Surrogate-model predictions

| compound | space group | case | functional | remark | result |
|---|---|---|---|---|---|
| 4H-SiC | P6$_{3}$mc, No. 186 | substitutional vanadium impurity at the silicon site paired with interstitial nickel | ML-predicted HSE06 | - | binding energy for ($\mathrm{vanadium_{Si}}$-$\mathrm{Ni_{i}}$)$^{0}$ from $\mathrm{vanadium_{Si}}^{0}$ + $\mathrm{Ni_{i}}^{0}$ (positive means attraction) 0.79 eV |
| θ-Al$_{2}$O$_{3}$ | C2/m, No. 12 | substitutional fluorine impurity at the oxygen site paired with interstitial iron ($\mathrm{F_{O}}$–$\mathrm{Fe_{i}}$) | surrogate HSE06 | - | binding energy for p-type limit, E$_{F}$ = E$_{v}$ (positive means attraction) -1.51 eV |
| wurtzite AlN | - | substitutional calcium impurity at the aluminum site paired with a substitutional iron impurity at the aluminum site (CaAl–FeAl) | ML-estimated HSE06 | - | binding energy for neutral defects (positive means attraction) 0.44 eV |
| HfO2 | Pca21 | La on Hf's site next to Lu on Hf's site | surrogate HSE06 | - | binding energy for neutral defects (positive means attraction) 0.73 eV |
| hexagonal La$_{2}$O$_{3}$ | - | zirconium hopping between interstitial positions, q = +4 | ML-r2SCAN | - | migration barrier 1.79 eV |
| alpha-GaN | - | substitutional titanium impurity at the gallium site paired with interstitial copper ($\mathrm{Ti_{Ga}}$–$\mathrm{Cu_{i}}$) | ML-estimated HSE06 | - | binding energy for ($\mathrm{Ti_{Ga}}$-$\mathrm{Cu_{i}}$)$^{+3}$ from $\mathrm{Ti_{Ga}}^{+1}$ + $\mathrm{Cu_{i}}^{+2}$ (positive means attraction) -0.81 eV |
| monoclinic ZrO2 | P21/c | As on Zr's site next to Zn on Zr's site | ML-predicted HSE06 | - | binding energy for ($\mathrm{As_{Zr}}$-$\mathrm{Zn_{Zr}}$)$^{-1}$ from $\mathrm{As_{Zr}}^{+1}$ + $\mathrm{Zn_{Zr}}^{-2}$ (positive means attraction) 0.78 eV |
| HfZrO$_{4}$ | Pc, No. 7 | substitutional tantalum impurity at the hafnium site paired with a hafnium interstitial ($\mathrm{Ta_{Hf}}$–$\mathrm{Hf_{i}}$), ordered alloy | ML-HSE06 | shallow levels aren't counted | (-1/-2) defect level above the top of the valence band 4.85 eV |